amorphous Sb<sub>39</sub>Te<sub>12</sub>Se<sub>49</sub> by ML-r²SCAN (remark: a learned potential made the glass) -> static dielectric constant 33
BaBrF (barium bromide fluoride) (space group P4/nmm, tetragonal) by ML-r²SCAN -> electronic permittivity 3.1